Source of all values: a machine-learned model estimating the named method's output, not calculations or measurements. Some random noise has been added.

In ML-estimated HSE06, the pairing energy for neutral defects (isolated defects minus complex) associated with a substitutional Zn impurity at the Ge site paired with a substitutional C impurity at the Ge site in zinc blende SiGe (F$\bar{4}$3m, ordered alloy phase) is about -0.09 eV.
For an overlayer of Pt3Sn(111) on Y2Si2O7(110) with Cl at 12.6 atoms per nm² at the buried interface (remark: not checked against measurements), ML-estimated r2SCAN gives the work of separation (relaxed, with the impurity staying on whichever surface gives the lower energy) as 0.2 J/m2.
For an As–F defect pair (As_W–F_S) in 2H-S2W (P63/mmc), the binding energy for neutral defects (positive = bound) expected from ML-estimated HSE06 is about 1.7 eV.
For the pair binding energy for neutral defects (energy released on pairing) of Cr on W's site next to Sr on W's site in 2H-WSe2 (P63/mmc), ML-estimated HSE06 yields about 0.6 eV.
With exchange and correlation described by ML-estimated r2SCAN, the work of separation (relaxed, with the impurity staying on whichever surface gives the lower energy) for SnO2(110) covered first with N at a dose of 3.5e14 cm^-2 and then with Au(111) (remark: not checked against measurements) is about 0.2 J/m2.
For Si containing the Au interstitial attached to the SV cluster (remark: all defects neutral), the ML-estimated HSE06 interstitial-to-cluster binding energy is 5.1 eV.
For the relaxed separation energy per unit area for a layer of Pt(001) on a substrate of O-terminated PdCoO2(0001) with an amount of F equivalent to 0.82 ML sandwiched between them (remark: this method has passed no lab check, and failed one on pairs that react), the ML-estimated r2SCAN+rVV10 value is about 0.3 J/m2.
The ML-estimated HSE06 data give the binding energy (positive if they attract) (between neutral defects) for the In_{Ge}–As_{Ge} center in diamond-cubic Ge (Fd-3m) as 1.3 eV.
